crystal & space group & system & functional & result \\
\hline
Y3O3TeCl & P4/nmm & calculated at 300 K & ML-r²SCAN+rVV10 & lattice thermal conductivity without isotope scattering 5.3 W m⁻¹ K⁻¹ \\
Th2HfO6 & P21/c & at 300 K & ML-DFT (r2SCAN) & lattice thermal conductivity without isotope scattering 4.0 W m⁻¹ K⁻¹ \\
HgCd3Zn2Te6 & Cmc21 & calculated at 300 K & ML-r²SCAN+rVV10 & lattice thermal conductivity without isotope scattering 1.35 W m⁻¹ K⁻¹ \\
Ag2Ga3ZnNa3O8 & P4 & - & ML-DFT (r2SCAN) & direction-averaged phonon thermal conductivity of the isotopically pure crystal at 300 K from the Boltzmann transport equation with r2SCAN 1.99 W m⁻¹ K⁻¹ \\
Dy2SnO5 & Pnma & at 300 K & ML-DFT (r2SCAN) & lattice thermal conductivity without isotope scattering 6.2 W m⁻¹ K⁻¹ \\
GaHg2AgSe4 & I-42m & calculated at 300 K & ML-DFT (r2SCAN) & lattice thermal conductivity without isotope scattering 0.41 W m⁻¹ K⁻¹ \\
SnScCuTe3 & P21/m & calculated at 300 K & ML-r²SCAN+rVV10 & lattice thermal conductivity without isotope scattering 0.83 W m⁻¹ K⁻¹ \\
Ga3InSbH3O10 & P-1 & - & ML-r²SCAN+rVV10 & direction-averaged phonon thermal conductivity of the isotopically pure crystal at 300 K from the Boltzmann transport equation with r2SCAN 6.8 W m⁻¹ K⁻¹ \\
Al2Mg2Te5 & P-3m1 & - & ML-r²SCAN+rVV10 & direction-averaged phonon thermal conductivity of the isotopically pure crystal at 300 K from the Boltzmann transport equation with r2SCAN 3.21 W m⁻¹ K⁻¹ \\
ZrLi2K2O4 & C2/m & calculated at 300 K & ML-DFT (r2SCAN) & lattice thermal conductivity without isotope scattering 3.21 W m⁻¹ K⁻¹ \\
Cd7Te2S5 & P-4 & - & ML-DFT (r2SCAN) & direction-averaged phonon thermal conductivity of the isotopically pure crystal at 300 K from the Boltzmann transport equation with r2SCAN 3.9 W m⁻¹ K⁻¹ \\
Pt3ZrO8 & P3 & calculated at 300 K & ML-DFT (r2SCAN) & lattice thermal conductivity without isotope scattering 22.6 W m⁻¹ K⁻¹ \\
Fe2Zn3GeS8 & P-1 & temperature: 300 & ML-DFT (r2SCAN) & direction-averaged phonon thermal conductivity of the isotopically pure crystal at 300 K from the Boltzmann transport equation with r2SCAN 6.0 W m⁻¹ K⁻¹ \\
Zn2OS & I-42d & temperature: 300 & ML-DFT (r2SCAN) & direction-averaged phonon thermal conductivity of the isotopically pure crystal at 300 K from the Boltzmann transport equation with r2SCAN 22.2 W m⁻¹ K⁻¹ \\
CdCuAgSiS4 & I-4 & temperature: 300 & ML-DFT (r2SCAN) & direction-averaged phonon thermal conductivity of the isotopically pure crystal at 300 K from the Boltzmann transport equation with r2SCAN 1.58 W m⁻¹ K⁻¹ \\
C10H9ClO3 & P-1 & calculated at 300 K & ML-DFT (r2SCAN) & lattice thermal conductivity without isotope scattering 1.53 W m⁻¹ K⁻¹ \\
CdZnSi2As4 & I-42m & temperature: 300 & ML-DFT (r2SCAN) & direction-averaged phonon thermal conductivity of the isotopically pure crystal at 300 K from the Boltzmann transport equation with r2SCAN 12.1 W m⁻¹ K⁻¹ \\
Ba7MgO8 & P3m1 & - & ML-DFT (r2SCAN) & direction-averaged phonon thermal conductivity of the isotopically pure crystal at 300 K from the Boltzmann transport equation with r2SCAN 1.69 W m⁻¹ K⁻¹ \\
SnCdAg2Se4 & I-4 & temperature: 300 & ML-DFT (r2SCAN) & direction-averaged phonon thermal conductivity of the isotopically pure crystal at 300 K from the Boltzmann transport equation with r2SCAN 0.52 W m⁻¹ K⁻¹ \\
LaGe3N5 & P212121 & calculated at 300 K & ML-DFT (r2SCAN) & lattice thermal conductivity without isotope scattering 4.2 W m⁻¹ K⁻¹ \\
BiAlPd2Zr2 & I-42d & calculated at 300 K & ML-DFT (r2SCAN) & lattice thermal conductivity without isotope scattering 8.4 W m⁻¹ K⁻¹ \\
Ga3Li4Ge3O12Br & P-43n & calculated at 300 K & ML-DFT (r2SCAN) & lattice thermal conductivity without isotope scattering 6.8 W m⁻¹ K⁻¹ \\
In2GeSe2 & R3m & temperature: 300 & ML-DFT (r2SCAN) & direction-averaged phonon thermal conductivity of the isotopically pure crystal at 300 K from the Boltzmann transport equation with r2SCAN 7.2 W m⁻¹ K⁻¹ \\
Lu2BaO4 & I-4 & - & ML-r²SCAN+rVV10 & direction-averaged phonon thermal conductivity of the isotopically pure crystal at 300 K from the Boltzmann transport equation with r2SCAN 3.7 W m⁻¹ K⁻¹ \\
davanite (TiK2Si6O15) & - & temperature: 300 & ML-DFT (r2SCAN) & direction-averaged phonon thermal conductivity of the isotopically pure crystal at 300 K from the Boltzmann transport equation with r2SCAN 1.69 W m⁻¹ K⁻¹ \\
ScYCaHgSe4 & P2/m & temperature: 300 & ML-DFT (r2SCAN) & direction-averaged phonon thermal conductivity of the isotopically pure crystal at 300 K from the Boltzmann transport equation with r2SCAN 1.60 W m⁻¹ K⁻¹ \\
C7H8BNO2 & P212121 & calculated at 300 K & ML-DFT (r2SCAN) & lattice thermal conductivity without isotope scattering 1.52 W m⁻¹ K⁻¹ \\
Ta2Ba3Li6O11 & Pmma & calculated at 300 K & ML-DFT (r2SCAN) & lattice thermal conductivity without isotope scattering 2.09 W m⁻¹ K⁻¹ \\
C10H7N3O & P-1 & calculated at 300 K & ML-DFT (r2SCAN) & lattice thermal conductivity without isotope scattering 2.05 W m⁻¹ K⁻¹ \\
CrSO4·3H2O & Cc & calculated at 300 K & ML-r²SCAN+U & lattice thermal conductivity without isotope scattering 1.79 W m⁻¹ K⁻¹ \\
SnSr2S3 & C2/c & calculated at 300 K & ML-r²SCAN+rVV10 & lattice thermal conductivity without isotope scattering 1.53 W m⁻¹ K⁻¹ \\
V2HgTeO8 & P21/c & calculated at 300 K & ML-DFT (r2SCAN) & lattice thermal conductivity without isotope scattering 1.31 W m⁻¹ K⁻¹ \\